K2NiRhF6 (001) surface (#139) | ML-r2SCAN+U | surface energy 0.50 J/m2
Sr3LaAsSe3 (#55) | ML-r2SCAN | r2SCAN electronic dielectric constant 6.23
Mg3Sr (Cmmm) | ML-r2SCAN | enthalpy of formation -0.04 eV atom⁻¹
amorphous Ta8Se92 | ML-r2SCAN+rVV10 (remark: a learned potential made the glass) | ΔE_form -0.08 eV atom⁻¹
Fe2Co (#63) | ML-r2SCAN | ω_p 6.38 eV
CoAu3Al6 (#156) | ML-r2SCAN | ω_p 4.66 eV
Ca3SbP (#14) | ML-r2SCAN+rVV10 | electron effective mass m* 0.77 m_e
Pb2NbO2(SeO3)2Cl (P21), Bi on Pb's site, in the growth that favours it most | ML-r2SCAN with HSE06 band edges (remark: further charges may be stable) | defect formation energy at mid-gap -0.02 eV
amorphous S0.48Ge0.31Te0.21 | ML-r2SCAN with HSE06's shift (remark: a learned potential made the glass; this method failed a lab check) | estimated Tauc band gap 1.25 eV
hexagonal ScAl3C3(0001)/orthorhombic AgCu2PS4(010) heterointerface | ML-r2SCAN+rVV10 with HSE06 band edges | valence band offset ΔE_v (positive if lower in the substrate) 1.59 eV
RbMg2(BO3)Cl2 (#2) | ML-r2SCAN (remark: without LO-TO splitting) | highest optical phonon frequency at Γ 1363 cm-1
amorphous silicon scandium yttrium oxynitride (Sc/(Si+Sc+Y) = 0.31, Y/(Si+Sc+Y) = 0.26, N/(N+O) = 0.25) | ML-r2SCAN (remark: a learned potential made the glass) | energy of formation per atom -2.89 eV atom⁻¹